Predictions of a model fitted to DFT for materials that may not exist.

| Formula | Symmetry | Functional | Volume [Å³ per atom] |
|---|---|---|---|
| SrMg4Ge3 | P4/mmm | ML-r2SCAN meta-GGA | 22 |